These calculated values have been blurred a little, so none is exact.

Applied to In_i migration in HfO2 (P2_1/c, no. 14, monoclinic, q=+3), approximate HSE06 hybrid DFT gives the migration barrier (within the (-1 0 2) plane) as about 1.82 eV.
Based on approximate HSE06 hybrid DFT, the binding energy (positive if they attract) (between neutral defects) for a vacancy of S next to interstitial H in 2H-WS2 (P63/mmc) is estimated at 1.94 eV.
At the approximate HSE06 hybrid DFT level, the metastable transition level above valence band (+1/0) for a Si–O defect pair (Si_Al–O_N) in AlN is about 4.1 eV.
What does approximate HSE06 hybrid DFT give for the binding energy (positive if they attract) (between neutral defects) of a C–C defect pair (C_O–C_O) in sapphire (Al2O3) (remark: a level of C_O–C_O may be missing)? about 4.34 eV.
The approximate r2SCAN meta-GGA result for the migration barrier (within the (0 0 1) plane) of diffusion of Ta-site vanadium via Ta vacancies in TaN (P-6m2, no. 187, WC-type) is 3.25 eV.
Result for silicon contacted by amorphous Ni0.50Si0.50 (sample 3) with As in place of Si at site 1 of plane 2 (4 neighboring Si atoms), approximate HSE06 + spin-orbit coupling level, shift of the electron barrier: about -0.57 eV.
For reference, the approximate r2SCAN meta-GGA binding energy (positive if they attract) (Si_Hf(0) + W_Hf(+2) → Si_Hf–W_Hf(+2)) for a W–Si defect pair (W_Hf–Si_Hf) in m-HfO2 is about 1.0 eV.
In the case of Al- or Ga-site Ge at the AlAs-on-GaAs(001) interface (1.56×10¹⁴ per cm²), the energy relative to the main interface site (in place of Ga, in the interior of GaAs) from approximate r2SCAN meta-GGA is about 0.05 eV.
In the case of an interstitial lithium impurity at the film-substrate interface of GaAs on Ge(001) (1.55×10¹⁴ per cm²), the segregation energy (from the interior of GaAs) from approximate HSE06 hybrid DFT is about -0.21 eV.
When H_i migration in WS2 (P6_3/mmc, no. 194, bulk 2H, q=-1) (remark: r2SCAN's barrier changed by -0.10 eV from the smaller supercell to the larger, so it may not be converged in the cell's size) is treated with approximate r2SCAN meta-GGA, the migration barrier (within the (0 0 1) plane) is about 0.17 eV.
Approximate HSE06 hybrid DFT predicts the transition level above valence band (+2/0) for a vacancy–Sr defect pair (Va_O–Sr_Hf) in monoclinic HfO2 (remark: the host may rearrange around Sr_Hf–v_O(+2); a lower state of Sr_Hf–v_O(+2) may be missing) to be 0.72 eV.
Approximate HSE06 hybrid DFT | Si on Ga's site next to Zn on Ga's site in InGaZnO4 (P2/m, an ordered alloy) | binding energy (positive if they attract) (between neutral defects) | about 3.3 eV
Approximate r2SCAN+rVV10 with HSE06 band edges puts the electron barrier from the lower sheet into the upper for PtS2 on Mo0.75W0.25Se2 at about -0.37 eV.
Modelling the Si0.78125Ge0.21875/Si0.46875Ge0.53125 heterojunction on a (110) Si substrate with approximate HSE06 + spin-orbit coupling, one finds that the hole barrier from the first layer into the second is about -0.42 eV.
